Machine-learning estimates, not calculations

α-Al2O3, Si on Al's site next to Si on Al's site by ML-estimated HSE06 (remark: shallow levels aren't counted) -> location of ε(0/-2) above the valence band edge 6.9 eV
polar orthorhombic HfO2, Te on O's site next to a vacancy of Hf by ML-HSE06 (remark: shallow levels aren't counted) -> energy of the -2/-4 transition above the valence band top 3.32 eV
β-Ga2O3, single C atom replacing O with Ba at a site normally held by Ga as its nearest neighbour by ML-HSE06 (remark: shallow levels aren't counted) -> ε(+3/+1) above the valence band maximum 2.58 eV
4H-SiC, Cl on Si's site next to Si on C's site by surrogate HSE06 (remark: shallow levels aren't counted) -> transition level above valence band (+3/+2) 0.72 eV
m-ZrO2, O vacancy and an interstitial Na atom on neighbouring sites by surrogate HSE06 (remark: shallow levels aren't counted) -> energy of the +1/0 transition above the valence band top 4.6 eV